Estimates, from a fitted model

This thesis concerns Si(RuB)2, which has an ML-estimated bulk modulus of 243 GPa.